Surrogate-model predictions for possibly hypothetical materials (not calculations):

With ML-r²SCAN+rVV10, we obtain for monolayer ZrS3 on a Pb (111) electrode an unrelaxed work of separation W_sep of 0.42 J/m².

With ML-r²SCAN, we obtain for ZrTiNiO6 (Pca21) a predicted energy band gap of 0.80 eV.